Machine-learning estimates, not calculations

ML-estimated r2SCAN+rVV10 predicts that Fm-3m Na2O(111) on P63/mmc MoTe2(0001) has a work of separation (WoS) of 0.27 J m⁻².

ML-estimated r2SCAN+rVV10 gives cubic AgBr(111) with an orthorhombic AgCuS(100) overlayer a work of separation (WoS) of 0.55 J m⁻².

ML-estimated r2SCAN+rVV10 gives the Ta2O5(111)–CuPd(110) interface (remark: this method failed a lab check: a work of adhesion's change between two substrates) an interfacial cleavage energy of 1.09 J m⁻².

ML-estimated r2SCAN+rVV10 predicts that Fm-3m PbF2(110) on Pa-3 PtAs2(110) has a work of separation (WoS) of 0.56 J m⁻².